Task: estimate the ML-r²SCAN result for Rh2Pt (P-3m1).
Answer: rms Fermi velocity 5.10 ×10⁵ m/s